Machine-learning estimates for materials that may not exist (not first-principles results).

At the ML-r²SCAN level, zinc telluride (110) covered by PdGe2Si2 shows an interfacial energy γ of 0.78 J m⁻².
At the ML-r²SCAN level, cadmium telluride (001) covered by V2Ga5 shows an interfacial energy γ of 1.04 J m⁻².
According to ML-r²SCAN, InGaAs2(110) covered by niobium-tin has an interfacial energy γ of 0.54 J m⁻².
At the ML-r²SCAN level, cadmium telluride (110) covered by Zr5Si3 shows an interfacial energy γ of 0.57 J m⁻².
According to ML-r²SCAN, InGaAs2(110) covered by niobium trialuminide has an interfacial energy γ of 1.24 J m⁻².
According to ML-r²SCAN, 4H-SiC(000-1) covered by dinickel silicide has an interfacial energy γ of 1.90 J m⁻².
At the ML-r²SCAN level, germanium(100) covered by Ta3Sn shows an interfacial energy γ of 0.80 J m⁻².
According to ML-r²SCAN, α-Ga2O3(11-20) covered by Ta5As4 has an interfacial energy γ of -1.10 J m⁻².
At the ML-r²SCAN level, aluminum arsenide (001) covered by nickel antimonide shows an interfacial energy γ of 1.02 J m⁻².
At the ML-r²SCAN level, β-Ga2O3(001) covered by YIr2 shows an interfacial energy γ of -0.93 J m⁻².
According to ML-r²SCAN, YNi on Ge(111) has an interfacial energy γ of -1.18 J m⁻².
At the ML-r²SCAN level, germanium(111) covered by Mn5Si3 shows an interfacial energy γ of 2.29 J m⁻².